Surrogate-model predictions for real and hypothetical materials (not first-principles results).

We ran ML-r2SCAN on hexagonal Co10P3Ga3 [P-62m] and found that its magnetic moment is 0.488 μB/atom.
When Cs4FeAuO6 [P-1] is calculated with ML-r²SCAN+U, the magnetic moment is 0.001 μB/atom.